Estimated by a model fitted to DFT

According to ML-predicted r2SCAN+rVV10, Ir$_4$Si$_5$(001) on top of Pt$_6$Si$_5$(001) has an interface separation energy of 3.48 J/m². At the ML-predicted r2SCAN+rVV10 level, Mo$_3$B$_2$(110) on top of Nb(110) shows an interface separation energy of 5.41 J/m².